{"formula": "LaAc5N6", "sg": "C2/m", "xc": "ML-r2SCAN+rVV10", "effective mass of a hole (m*h) [m₀]": 0.60}
{"formula": "amorphous Si43Al32Ti25 oxide", "xc": "ML-r²SCAN", "remark": "a learned potential made the glass", "formation energy [eV/atom]": -3.01}
{"formula": "Ti2Cu3/GaN(10-10) Schottky contact", "xc": "ML-r2SCAN with HSE06 band edges", "remark": "this method failed a lab check", "Schottky barrier Φn [eV]": 0.58}
{"formula": "AlMnNi", "sg": "P6_3/mmc", "xc": "ML-r²SCAN", "heat of formation [eV/atom]": -0.43}
{"formula": "Si0.3125Ge0.6875/Si0.71875Ge0.28125 heterojunction on Ge(001)", "xc": "ML-HSE06 with spin–orbit coupling", "remark": "this method failed a lab check", "conduction band offset Ec(second layer) − Ec(first layer) [eV]": -0.40}
{"formula": "Al0.375Ga0.625As0.75P0.25/In0.125Al0.1875Ga0.6875Sb heterojunction on In0.5625Al0.4375As(001)", "xc": "ML-HSE06 with spin–orbit coupling", "remark": "this method failed a lab check", "conduction band offset Ec(second layer) − Ec(first layer) [eV]": 0.31}
{"formula": "HfCeO4", "sg": "I-4m2", "xc": "ML-r²SCAN", "ε(0)": 28.9}
{"formula": "(0 1 0)-oriented BaCaSi3Sr4 surface", "sg": "P2_1", "xc": "ML-r²SCAN", "surface formation energy [J/m^2]": 0.63}